Estimates, from a fitted model

Columns: ML-estimated bandgap [eV]; ML-estimated formation enthalpy [eV/atom]; ML-estimated Young's modulus [gigapascals]; ML-estimated melting temperature [K]
Be(GaSe2)2 [Cccm] | 2.96 -0.81 77 1354
AgLaSeO | 2.34 -2.19 90 1670
Sr3AsN | 1.21 -1.07 90 1689
CuGaBr4 | 3.47 -0.92 24 563
Sr3Si0.87Sn0.13Sb2Se8 | 1.30 -1.15 42 1138
FeAsSe3 | 0.78 -0.27 43 872
Na2Be4B4Se11 | 3.14 -0.63 47 1032
GaIrS | 1.44 -0.68 190 1502
Ga7Te9As | 1.06 -0.51 49 1087
Cu0.8Zn0.2Sc2O4 | 2.75 -3.07 170 2053
Sr2MgMo0.2W0.8O6 | 3.21 -2.98 190 2229
NaHBr2O4 | 3.21 -0.54 28 450
Cr0.95K0.05Br2 | 2.74 -1.04 24 1018
Cs2VCuS4 | 1.80 -1.13 25 1130
Sr2ZnSe3 | 2.80 -1.79 64 1511
HgBrF | 2.97 -1.07 31 599
Na0.1775Tl0.5325CoO2 | 1.55 -1.19 110 1483
AsO7Y3 | 5.18 -3.30 190 2073
YbC2.8La1.2NO9 | 3.80 -2.34 90 1345
Br3CsGe0.73Sn0.27 | 2.27 -1.31 20 694
Cs2Cu2SnS4 | 2.33 -0.87 39 1134
Li2GeCr2S6 [Cc] | 1.66 -0.98 71 1233
YSi0.8P0.2Te3 | 0.93 -0.89 44 1246
Br6InRb3 | 3.49 -1.67 15 835
Na11Cd2Sb5 [P-1] | 0.96 -0.46 29 1016
C7H8Se2 | 3.08 0.10 11 403
CaMg2W0.8S2.2O12 | 4.26 -2.32 100 1251
PtI2 | 1.66 -0.16 27 798
BiI0.58Br0.42 | 0.14 -0.39 20 637
SrY2Co0.7Ni0.3O5 | 2.38 -3.12 170 2073
Zr0.73Ti0.27S3 | 1.57 -1.50 65 1410
La0.83Y0.17H3 [Fm-3m] | 2.05 -0.61 110 1309